Surrogate-model predictions

Crystal  Symmetry  Case  Functional  Result
ceria (CeO2)  Fm-3m  interstitial C next to a Na atom at an interstitial site  ML-HSE06  stabilization energy of the pair in C_i(+4) + Na_i(+1) → C_i–Na_i(+5) -0.17 eV
β-Ga2O3  -  La_Ga-N_O pair  ML-predicted HSE06  binding energy of the neutral pair -0.35 eV
HfZrO4  Pc  interstitial C and Ti substituting for Hf side by side, an ordered alloy  ML-estimated HSE06  neutral binding energy 0.89 eV
4H-SiC  P63mc  interstitial C next to interstitial Cu  estimated HSE06  binding energy of the pair in charge state +1 1.04 eV
wurtzite AlN  -  1NN complex of Mn on the Al sublattice with a single Na atom replacing Al  ML-estimated HSE06  energy gain upon Mn_Al(0) + Na_Al(-2) → Mn_Al–Na_Al(-2) 0.4 eV
polar orthorhombic HfO2  Pca21  one Y atom in place of a host Hf atom with the Mn interstitial as its nearest neighbour  ML-HSE06  energy lowering upon pairing, Y_Hf(-1) + Mn_i(-2) → Y_Hf–Mn_i(-3) -0.03 eV
InGaZnO4  P2/m  Be_Ga substitution next to a H interstitial, an ordered alloy  surrogate HSE06  binding energy (positive if they attract) (Be_Ga(-1) + H_i(+1) → Be_Ga–H_i(0)) 0.96 eV
MgO  -  interstitial vanadium paired with interstitial Be  ML-HSE06  binding energy for (Beᵢ–vanadiumᵢ)⁺⁴ formed from Beᵢ⁺² + vanadiumᵢ⁺² (energy cost of separating the pair) -1.21 eV